Machine-learning estimates, not calculations

We ran ML-HSE06 on interstitial Na next to interstitial O in HfO2 in Pca21 and found that its fixed-charge binding energy for Na_i(+1) + O_i(+1) → Na_i–O_i(+2) is -0.03 eV.